# Learned estimates of DFT results for real and hypothetical materials (not calculations)

Crystal, Functional, Remark, Formation energy per atom [eV atom⁻¹]
melt-quenched amorphous Si45N39H16 (ρ = 2.550 g/cm³), ML-r2SCAN+rVV10, a learned potential made the glass, -0.65
melt-quenched amorphous (SiO2)0.857(Al2O3)0.103(Na2O)0.04, ML-r2SCAN+rVV10, a learned potential made the glass, -2.98
melt-quenched amorphous (Nb2O5)0.717(Y2O3)0.17(TiO2)0.113, ML-r2SCAN+rVV10, a learned potential made the glass, -3.05
a-Fe58Co21Zr9B12 (at.%), ML-r²SCAN, a learned potential made the glass, 0.01
melt-quenched amorphous Si0.53Al0.27Na0.2O0.626N0.626, ML-r2SCAN+rVV10, a learned potential made the glass, -2.00
amorphous Sr65Hf35 oxide, ML-r2SCAN+rVV10, a learned potential made the glass, -3.38
melt-quenched amorphous Si0.58Y0.21Al0.21O1.11N0.453, ML-r2SCAN+rVV10, a learned potential made the glass, -2.62
amorphous Co69Zr8Si8C15, ML-r²SCAN, a learned potential made the glass, 0.04
amorphous Al68Mg26Si6 oxide, ML-r2SCAN+rVV10, a learned potential made the glass, -3.15
amorphous Si72C28 at 1.936 g/cm³, ML-r2SCAN+rVV10, a learned potential made the glass, 0.42
a-Co34Fe32Al8B26 (at.%), ML-r²SCAN, a learned potential made the glass, -0.06
amorphous Nb51Ge36B13 oxide, ML-r2SCAN+rVV10, a learned potential made the glass, -2.41